Properties predicted by machine learning:

With ML-r2SCAN, we obtain for a neutral vacancy on the N sublattice in triclinic Be19AuGe20N40 in #1 (N-rich conditions) a formation energy of 0.42 eV.